Estimates from a network trained on simulations for real and hypothetical materials (not calculations)

When Pnma Sb2S3(100) on R-3m KSmS2(10-14) is calculated with ML-r2SCAN+rVV10 (remark: this method failed a lab check), the work of separation is 0.4 J/m2. We ran ML-r2SCAN+rVV10 on PbTiO₃(100) [Pm3̄m] with a KInTe₂(100) [I4/mcm] overlayer (remark: this method failed a lab check) and found that its work of separation is 0.4 J/m2. When CaCd₂As₂(0001) [P3̄m1] with a C(111) [Fd3̄m] overlayer is calculated with ML-r2SCAN+rVV10 (remark: this method failed a lab check), the work of separation is 2.0 J/m2. We ran ML-r2SCAN+rVV10 on LaAlO₃(0001) [R3̄c] with a CuAl(112̄) [C2/m] overlayer (remark: this method failed a lab check) and found that its work of separation is 1.3 J/m2. When SrZn₂P₂(0001) [P3̄m1] with a SnO₂(110) [P4₂/mnm] overlayer is calculated with ML-r2SCAN+rVV10 (remark: this method failed a lab check), the work of separation is 0.9 J/m2. We ran ML-r2SCAN+rVV10 on CaSnF₆(011̄2) [R3̄] with a Mg₂Si(110) [Fm3̄m] overlayer (remark: this method failed a lab check) and found that its work of separation is 1.3 J/m2. When Pnma BiCuS2(100) on Pm-3m Ti3AlC(111) is calculated with ML-r2SCAN+rVV10 (remark: this method failed a lab check), the work of separation is 3.0 J/m2. We ran ML-r2SCAN+rVV10 on BaF₂(111) [Fm3̄m] with a CuTe(001) [Pmmn] overlayer (remark: this method failed a lab check) and found that its work of separation is 0.2 J/m2. We ran ML-r2SCAN+rVV10 on BeO(0001)A [P6₃mc] with a FeRh(100) [Pm3̄m] overlayer (remark: this method failed a lab check) and found that its work of separation is 2.0 J/m2. When Ba₂CaWO₆(112) [I4/m] with a RbLaS₂(101̄4) [R3̄m] overlayer is calculated with ML-r2SCAN+rVV10 (remark: this method failed a lab check), the work of separation is 0.9 J/m2. We ran ML-r2SCAN+rVV10 on Ag₂BaGeS₄(001) [I4̄2m] with an AlInAs₂(001) [P4̄m2] [zincblende (100)] overlayer (remark: this method failed a lab check) and found that its work of separation is 0.7 J/m2. When AlAs(100) [F4̄3m] with an Y₂C(0001) [R3̄m] overlayer is calculated with ML-r2SCAN+rVV10 (remark: this method failed a lab check), the work of separation is 2.5 J/m2. When Ca(110) [Fm3̄m] with an YB₂(101̄1) [P6/mmm] overlayer is calculated with ML-r2SCAN+rVV10 (remark: this method failed a lab check), the work of separation is 1.5 J/m2. We ran ML-r2SCAN+rVV10 on TaTe₂(0001) [P6₃/mmc] with a K₂PtCl₄(001) [P4/mmm] overlayer (remark: this method failed a lab check) and found that its work of separation is 0.2 J/m2. When CdTe(110) [F4̄3m] with a ZrMo₂(110) [Fd3̄m] overlayer is calculated with ML-r2SCAN+rVV10 (remark: this method failed a lab check), the work of separation is 2.2 J/m2. When LiAlGe(110) [F4̄3m] with a Pd₄Se(100) [P4̄2₁c] overlayer is calculated with ML-r2SCAN+rVV10 (remark: this method failed a lab check), the work of separation is 3.2 J/m2.